Values estimated by a neural network for materials that may not exist.

1. Ca4Ga5As (space group Cm): ML-DFT (r2SCAN) elastic constant C11 92 GPa
2. HfAg2F6 (space group Cmcm): ML-r2SCAN shifted to the HSE06 gap long-wavelength index of refraction 1.62
3. Ba3GeSe4 (space group Pmn21): ML-r2SCAN+rVV10 energy separation to the next conduction band 0.03 eV
4. Hg2Cd3ZnF12 (space group Pmm2): ML-r2SCAN+rVV10 shifted to the HSE06 gap Δn(589 nm) 0.0117